Estimated by a model fitted to DFT

| Compound | Theory | Remark | Work of separation [J/m²] |
|---|---|---|---|
| cubic PtSn₂(111)/hexagonal SrAgP(101̄0) | ML-r2SCAN+rVV10 | this method failed a lab check: work of separation | 1.02 |
| cubic TaIr₃(110)/cubic Fe(110) | ML-r2SCAN+rVV10 | - | 5.03 |
| rhombohedral MgB₉N(0001)/rhombohedral MoS₂(0001) | ML-r2SCAN+rVV10 | - | 0.72 |
| fcc Ag(111)/tetragonal TiAl(001) | ML-r2SCAN+rVV10 | - | 3.05 |
| hexagonal InGaO₃(101̄2)/cubic CdF₂(111) | ML-r2SCAN+rVV10 | - | 1.32 |
| tetragonal Hf₂Si(211)/monoclinic Nb₆C₅(110) | ML-r2SCAN+rVV10 | - | 4.18 |
| tetragonal Mo₂B(211)/tetragonal Sr₂Nb₅O₉(001) | ML-r2SCAN+rVV10 | - | 2.05 |
| CaCu5-type ThIr₅(0001)/hexagonal MoS₂(0001) | ML-r2SCAN+rVV10 | this method failed a lab check: work of separation | 2.21 |
| body-centered tetragonal In(110)/Chevrel-phase Mo₃Te₄(101̄1) | ML-r2SCAN+rVV10 | - | 0.93 |
| cubic Fe(110)/tetragonal MnIr(101) | ML-r2SCAN+rVV10 | - | 4.78 |
| Rh(111)/ZnF₂(100) stack | ML-r2SCAN+rVV10 | this method has passed no lab check, and failed one on pairs that react | 0.64 |
| tetragonal Pr₂O₂Te(101)/orthorhombic CaSO₄(001) | ML-r2SCAN+rVV10 | - | 0.41 |
| cubic CdSe(110)/tetragonal CuGaS₂(110) | ML-r2SCAN+rVV10 | - | 0.46 |
| L12 Ni₃Si(100)/SiO₂(100) (P4₁2₁2) | ML-r2SCAN+rVV10 | this method failed a lab check: work of separation | 2.42 |
| orthorhombic CaBr₂(110)/cubic ScPtSb(110) | ML-r2SCAN+rVV10 | - | 0.58 |
| rhombohedral Zr₃O(112̄3)/body-centered tetragonal In(101) | ML-r2SCAN+rVV10 | - | 2.65 |